Estimates, from a fitted model

# ML-estimated Debye temperature [kelvins]; ML-estimated volume per atom [Å³]; ML-estimated thermal conductivity λ [W/m·K]; ML-estimated formation enthalpy per atom [eV/atom]; ML-estimated Young modulus [gigapascals]
SrOs<sub>4</sub>P<sub>12</sub> = 504, 15.60, 7.2, -0.60, 249
Ba<sub>3</sub>Co<sub>4</sub>Sn<sub>13</sub> = 233, 24.1, 5.8, -0.36, 84
Ce<sub>33</sub>Co<sub>13</sub>B<sub>18</sub>C<sub>34</sub> = 352, 14.70, 4.40, -0.56, 157
cubic Mo<sub>7</sub>Nb<sub>3</sub> [I-43m] = 388, 16.38, 73, -0.06, 236
Er<sub>3</sub>Ga<sub>3</sub>Rh<sub>2</sub>Ge<sub>2</sub> = 279, 18.59, 7.6, -0.89, 135
HfLiRbTe3 = 147, 32.0, 0.67, -1.14, 31.7
HfCl<sub>2</sub> = 236, 21.2, 7.7, -1.79, 69
Y0.92Dy0.08Ru4Sn6 = 293, 20.2, 2.56, -0.36, 159
SrAu<sub>2</sub>Ga<sub>9</sub> = 234, 19.45, 22.1, -0.30, 80
Pr<sub>2</sub>Ti<sub>2</sub>S<sub>7</sub> = 323, 20.8, 0.76, -1.89, 90
Er<sub>0.8</sub>Gd<sub>0.2</sub>VO<sub>4</sub> = 411, 13.36, 6.4, -3.18, 135
La<sub>0.3</sub>Y<sub>0.7</sub>Cu<sub>2</sub> = 220, 18.71, 20.0, -0.23, 59
YGa<sub>2</sub>B<sub>2</sub> = 472, 13.88, 29.8, -0.53, 188
Mg<sub>2</sub>O<sub>9</sub>Y = 508, 12.30, 2.99, -1.85, 108
Ni<sub>2</sub>Os<sub>2</sub>S<sub>7</sub> = 324, 15.70, 6.1, -0.46, 128
Fe2Hf0.24Ti0.76 = 446, 13.24, 14.0, -0.28, 212